formula	symmetry	theory	surface energy γ [J m-2]
Mg$_{2}$InSbTe$_{2}$(010) surface	Imm2, #44	ML-DFT-r2SCAN	0.35